Machine-learning estimates, not calculations

Pca21 HfO2(100) on Fm-3m SrO(100)
functional: estimated r²SCAN+rVV10
work of interfacial separation: 1.56 J m⁻²

Ni3S2(10-11) (R32) deposited on NiCl2(0001) (R-3m)
functional: estimated r²SCAN+rVV10
remark: this method failed a lab check: work of separation
work of interfacial separation: 0.32 J m⁻²